Rough figures, taken from calculations and perturbed at random

Calculations on an Y_Ti-Y_Ti pair in anatase (titanium dioxide) with approximate DFT-HSE06 yield a complex binding energy (positive means attraction) for Fermi level in the middle of the gap of -0.24 eV.

With approximate DFT-HSE06, we obtain for a N_O-P_Si pair in quartz (silica) (P3221) a complex binding energy (positive means attraction) for Fermi level at the valence band maximum of -0.78 eV.

Calculations on a C_N-Zn_Al pair in AlN (aluminum nitride) with approximate DFT-HSE06 yield a complex binding energy (positive means attraction) for C_N^× + Zn_Al^× ⇌ (C_N–Zn_Al)^× of 0.89 eV.

Calculations on Hf on In's site next to interstitial O in bixbyite In2O3 (Ia-3) with approximate DFT-HSE06 yield a complex binding energy (positive means attraction) for Fermi level at the conduction band minimum of 1.7 eV.

Calculations on a vacancy of Si next to interstitial H in diamond cubic Si (Fd-3m) with approximate DFT-HSE06 yield a complex binding energy (positive means attraction) for Fermi level at the valence band maximum of 2.08 eV.

With approximate DFT-HSE06, we obtain for a Mg_Ga-H_i pair in GaAs (gallium arsenide) a complex binding energy (positive means attraction) for neutral defects of 1.86 eV.

With approximate DFT-HSE06, we obtain for a Sn_Hf-v_O pair in monoclinic hafnium oxide a complex binding energy (positive means attraction) for Sn_Hf′ + v_O^× ⇌ (Sn_Hf–v_O)′ of 1.78 eV.

With approximate DFT-HSE06, we obtain for a W_Hf-v_O pair in HfZrO4 (HZO) (Pc) (long-range-ordered alloy) a complex binding energy (positive means attraction) for W_Hf^• + v_O^•• ⇌ (W_Hf–v_O)^••• of -0.33 eV.

With approximate DFT-HSE06, we obtain for interstitial F next to interstitial H in InGaZnO4 (P2/m) (an ordered alloy) (remark: F_i can rearrange into a lower defect) a complex binding energy (positive means attraction) for F_i′ + H_i^• ⇌ (F_i–H_i)^× of 0.68 eV.

Calculations on a La_Zr-N_O pair in zircon (ZrSiO4) with approximate DFT-HSE06 (remark: La_Zr–N_O(+4) may not be converged; the host may rearrange around La_Zr–N_O(+4); N_O(+5) can rearrange into a lower defect; N_O(+5) may not be converged; the host may rearrange around N_O(+5)) yield a complex binding energy (positive means attraction) for La_Zr′ + N_O^••••• ⇌ (La_Zr–N_O)^•••• of 1.43 eV.

Calculations on Te on P's site next to a vacancy of Ga in zinc-blende GaP (F-43m) with approximate DFT-HSE06 (remark: v_Ga can rearrange into a lower defect) yield a complex binding energy (positive means attraction) for Te_P^• + v_Ga^× ⇌ (Te_P–v_Ga)^• of 1.02 eV.

Calculations on an O_F-F_i pair in CaF2 (calcium fluoride) (Fm-3m) with approximate DFT-HSE06 (remark: the host may rearrange around O_F(+1)) yield a complex binding energy (positive means attraction) for O_F^• + F_i′ ⇌ (O_F–F_i)^× of 2.23 eV.